an ML model of the study of adsorption in HSE06+D4 (starting from r2SCAN's structures) predicts that the (001) surface of NbMoB3 in Cmcm has an adsorption energy of H2O by HSE06+D4 of -1.01 eV.
ML-DFT-HSE06 predicts that W replacing Nb in BaNb6Ge2S8 in No. 57 (remark: further charges may be stable) has a transition level above valence band (+1/0) of 0.72 eV.
ML-HSE06 with spin–orbit coupling gives the AlSb0.875As0.125–AlSb0.5625As0.4375 heterointerface (substrate: InP(001)) (remark: this method failed a lab check) an electron barrier from the first layer into the second of 0.00 eV.
ML-r2SCAN+rVV10 with HSE06 band edges predicts that N replacing S in PdMoSe2S2 in No. 187 (remark: further charges may be stable) has a transition level above valence band (0/-1) of 0.37 eV.